Task: estimate the ML-r2SCAN result for monoclinic Sr3Cr6Si2W6 [C2/m].
Answer: lowest bulk plasmon energy 16.5 eV

Q: What does ML-r2SCAN give for tetragonal Pt9AgSn2 [P4/mmm]?
A: The lowest bulk plasmon energy is 23.4 eV.

Task: estimate the ML-r2SCAN result for IrPtZnGa [F-43m].
Answer: lowest bulk plasmon energy 19.0 eV

Task: estimate the ML-r²SCAN+rVV10 result for Y9SnTe6 [I4/m].
Answer: lowest bulk plasmon energy 15.6 eV

Q: What does ML-r2SCAN give for hexagonal Mg2Ni12Au7 [P-6]?
A: The lowest bulk plasmon energy is 13.4 eV.

Task: estimate the ML-r2SCAN result for tetragonal Sc5BPt4 [I4/m].
Answer: lowest bulk plasmon energy 12.3 eV

Q: What does ML-r2SCAN give for rhombohedral Y2MgIn9 [R-3m]?
A: The lowest bulk plasmon energy is 11.9 eV.

Q: What does ML-r2SCAN give for tetragonal Ti4CoRh [P4/mmm]?
A: The lowest bulk plasmon energy is 12.2 eV.

Task: estimate the ML-r2SCAN result for tetragonal Gd2HRuPb6 [P4/m].
Answer: lowest bulk plasmon energy 13.2 eV

Task: estimate the ML-r2SCAN result for rhombohedral C2V3Ru [R-3m].
Answer: lowest bulk plasmon energy 11.8 eV

Q: What does ML-r2SCAN give for Zr3BSe3 [P21/m]?
A: The lowest bulk plasmon energy is 19.3 eV.

Q: What does ML-r2SCAN give for rhombohedral GeIn3Al7 [R-3c]?
A: The lowest bulk plasmon energy is 13.9 eV.

Task: estimate the ML-r2SCAN result for monoclinic BaIr2SnAs [P2_1/m].
Answer: lowest bulk plasmon energy 13.2 eV

Task: estimate the ML-r2SCAN result for orthorhombic Co2V3Mo3 [Immm].
Answer: lowest bulk plasmon energy 11.6 eV

Task: estimate the ML-r2SCAN result for HfTa2B6 [C222].
Answer: lowest bulk plasmon energy 23.7 eV

Q: What does ML-r2SCAN give for tetragonal Ta5Zn2Mn [I4/mmm]?
A: The lowest bulk plasmon energy is 20.2 eV.

Task: estimate the ML-r²SCAN+U result for MgMnTaO6 [P42nm].
Answer: lowest bulk plasmon energy 4.8 eV

Q: What does ML-r2SCAN give for tetragonal LaSi7NiRh [I4/mmm]?
A: The lowest bulk plasmon energy is 16.8 eV.

Q: What does ML-r2SCAN give for rhombohedral Hf2V2In2Ge4O17 [R3m]?
A: The lowest bulk plasmon energy is 4.7 eV.

Q: What does ML-r2SCAN give for monoclinic Mg3Cu [C2/m]?
A: The lowest bulk plasmon energy is 11.4 eV.

Q: What does ML-r²SCAN+rVV10 give for tetragonal Y5Sb4S [I4/m]?
A: The lowest bulk plasmon energy is 1.1 eV.

Task: estimate the ML-r2SCAN result for cubic IrHf7 [Fm-3m].
Answer: lowest bulk plasmon energy 17.2 eV

Q: What does ML-r2SCAN give for hexagonal Sr2CaAg6 [P6/mmm]?
A: The lowest bulk plasmon energy is 6.2 eV.

Q: What does ML-r2SCAN give for monoclinic Sc6AlAs2O3 [C2/m]?
A: The lowest bulk plasmon energy is 15.5 eV.